Note: every value here is a machine-learned estimate of the named method's result; none was calculated or measured. Some random noise has been added.

If you need the interstitial-to-cluster binding energy for Mn at an interstitial site added to the BV cluster in germanium (remark: all defects neutral), ML-estimated HSE06 gives 4.3 eV.
The ML-estimated r2SCAN+rVV10 value of the separation energy per unit area (after relaxation, impurity kept on the side that minimizes the energy) for bismuth (0001) on zircon-structured zirconium silicate (101) with C at an areal density of 4.1 nm^-2 between them (remark: this method failed a lab check: a work of adhesion's change between two substrates) is 0.9 J/m2.
Question: For a gold atom occupying a germanium lattice site paired with the palladium interstitial in zinc-blende Si₀.₅Ge₀.₅ (compositionally ordered alloy), what is the binding energy Eb (neutral defects, positive = bound) in ML-estimated HSE06? Answer: 1.1 eV.
Density functional theory with ML-estimated HSE06 puts the complex binding energy (neutral pair from neutral constituents, > 0 is attractive) for the Cl_i–Ag_i center in C-type scandium oxide at 4.4 eV.
The relaxed work of adhesion for the palladium (001)/rock salt-structured calcium oxide (001) interface after the addition of 1.1e15 atoms/cm² of B (remark: not checked against measurements), according to ML-estimated r2SCAN, is about 1.83 J/m2.
Q: What is the ML-estimated r2SCAN work of separation (relaxed separated slabs minus the joined interface, per unit area, with the impurity on its preferred side) for TaN-terminated ε-Fe2N-structured ditantalum nitride (11-21) covered first with 12.7 atoms/nm² of F and then with titanium aluminide (101) (remark: not checked against measurements)? A: 0.83 J/m2.
Q: What is the ML-estimated r2SCAN dopant segregation energy for the Nb_i defect at the interface between gadolinium (hcp) and silicon (100) (remark: an idealized interface)? A: about -1.7 eV.
With exchange and correlation described by ML-estimated r2SCAN, the segregation energy (negative when the best interface site is more stable than a site inside the semiconductor) for S on the Si sublattice at the boundary between SiGe (100) and a film of Rh2Si (remark: an idealized interface) is -2.09 eV.
ML-estimated r2SCAN predicts the dopant segregation energy (best interface site relative to the semiconductor interior, negative if the interface is preferred) for Sb on the Si sublattice at an interface site in the Lu5Si3/silicon (100) stack (remark: an idealized interface) to be -1.00 eV.
ML-estimated r2SCAN+rVV10 relaxed work of separation for the potassium (110)/tungsten carbide-structured molybdenum monocarbide (10-11) junction incorporating F at 1 monolayer coverage (remark: this method has passed no lab check, and failed one on pairs that react): about 0.7 J/m2.
Question: For one vanadium atom in an interstitial position trapped by a vacancy decorated with two Se on adjacent substitutional sites in α-Ge (remark: all defects neutral), what is the binding energy of the added interstitial in ML-estimated HSE06? Answer: 2.62 eV.
Based on ML-estimated HSE06, the binding energy (positive if they attract) (between neutral defects) for Br on N's site next to Ru on B's site in h-BN (P63/mmc) is estimated at 5.42 eV.
The ML-estimated r2SCAN+rVV10 prediction for the work of separation (relaxed, with the impurity staying on whichever surface gives the lower energy) of the bismuth (0001)/Mo-terminated rhombohedral MoB2-structured molybdenum diboride (0001) interface with 11.2 atoms of Cr per square nanometre (remark: this method has passed no lab check, and failed one on pairs that react) is 2.6 J/m2.
The ML-estimated HSE06 prediction for the binding energy (positive if they attract) (between neutral defects) of B on Si's site next to Br on Si's site in diamond cubic Si (Fd-3m) is 1.71 eV.
